Estimates only: a machine-learned model predicted what each named method would give, and no value below is a calculation or measurement. Some random noise has been added.

Question: For the defect in diamond cubic Si (Fd-3m) made by adding the Hf interstitial to a complex of one vacancy and three B on adjoining lattice sites, what is the trap binding energy (last interstitial only, all species neutral, positive if trapped) in ML-HSE06? Answer: about 4.9 eV.
Estimated pairing energy for neutral pair from neutral constituents (positive if bound) for B on Ge's site next to Mg on Ge's site in diamond-cubic Ge (Fd-3m) (ML-HSE06): 0.72 eV.
We consider the Al(i)–Sn(Cd) center in cubic CdTe, for which the ML-HSE06 binding energy Eb (energy cost of separating the pair) for neutral defects is 1.2 eV.
Within the ML-r2SCAN+rVV10 approximation, the interfacial work of separation for an overlayer of tin (100) on Ti-terminated pentatitanium trisilicide (0001) with 8.4e14 Cl atoms per square centimetre at the buried interface (remark: this method has passed no lab check, and failed one on pairs that react) takes the value 0.40 J/m2.
As for the cadmium (0001)/β-gallia-structured alumina (100) junction incorporating 6.1 N atoms per square nanometre (remark: this method failed a lab check: a work of adhesion's change between two substrates), the work of separation (relaxed, with the impurity staying on whichever surface gives the lower energy) with ML-r2SCAN+rVV10 comes out at about 0.46 J/m2.
Using ML-r2SCAN, we find that the relaxed work of separation (impurity left on the energetically preferred surface) for the chromium (110)-on-palladium silicide (10-11) interface carrying Cl at an areal density of 3.5 nm^-2 (remark: not checked against measurements) is 1.2 J/m2.
ML-HSE06 predicts the complex binding energy (isolated defects minus complex) for neutral pair from neutral constituents for Mg on Ge's site next to Sr on Ge's site in diamond-cubic Ge (Fd-3m) to be 2.34 eV.
